Approximate values from a learned model for real and hypothetical materials.

In0.6875Ga0.3125As/Hg0.3125Cd0.6875Se on InP(110) | ML-HSE06 + SOC (remark: this method failed a lab check) | valence band offset of In0.6875Ga0.3125As with respect to Hg0.3125Cd0.6875Se 0.45 eV
orthorhombic Co2Pt14S7 (space group Fmm2), (210) surface plane | ML-GGA-PBEsol | surface energy σ 1.36 J/m2
hexagonal SrMn6Al4Pd10 (space group P-6m2) | ML-r2SCAN meta-GGA | plasma frequency ωp 3.24 eV
monoclinic RbCO2N5 (space group Cc) | ML-HSE06 hybrid DFT | predicted band-gap energy 4.28 eV
In0.0625Al0.25Ga0.6875As/In0.25Al0.75As0.875Sb0.125 interface, (110) orientation, at the in-plane lattice constant of GaAs | ML-HSE06 + SOC (remark: this method failed a lab check) | conduction band offset of In0.25Al0.75As0.875Sb0.125 with respect to In0.0625Al0.25Ga0.6875As -0.14 eV
45Bi2O3·37Na2O·18K2O glass | ML-r²SCAN with HSE06's shift (remark: a learned potential made the glass; this method failed a lab check) | predicted Tauc gap 2.94 eV
orthorhombic PdSc2 (space group Pnnm), (001) surface plane | ML-r²SCAN+rVV10 | surface energy σ 1.62 J/m2
orthorhombic TlScHfSe4 (space group Pnma) | ML-r2SCAN meta-GGA | electronic part of the relative permittivity at the r²SCAN level 8.9
rhombohedral SiNF (space group R3m) | ML-r²SCAN+rVV10 | predicted band-gap energy 5.53 eV
orthorhombic SrAgScTe3 (space group Cmcm) | ML-r²SCAN+rVV10 | electron effective mass m* 0.74 mₑ
amorphous La35Zr31Mg23P11 oxide | ML-r²SCAN+rVV10 (remark: a learned potential made the glass) | mass density (ρ) 5.13 g/cm³
omega-phase Ti, Rh as a dilute alloying solute | ML-r2SCAN meta-GGA | solution energy referenced to the solute's elemental chemical potential -0.98 eV
rhombohedral Ba2SbH (space group R-3m) | ML-HSE06 hybrid DFT | high-frequency dielectric constant 7.41
amorphous ZrO2 covered by CrCd | ML-r2SCAN meta-GGA (remark: a learned potential made the glass; this method failed a lab check) | effective gate work function φm,eff 3.88 eV
tetragonal CaFeScO4 (space group P4122), (110) surface plane, from the bulk band edges | ML-r2SCAN meta-GGA | ionisation energy 4.83 eV
Cu3Au(111)–SrO(110) interface | ML-r²SCAN+rVV10 with HSE06 band edges | barrier height ΦBn 1.96 eV